Estimated by a model fitted to DFT

| crystal | functional | work of separation [J/m²] |
|---|---|---|
| CaCd2P2(10-11) (P-3m1)/RbHoSe2(10-11) (R-3m) | ML-r²SCAN+rVV10 | 0.58 |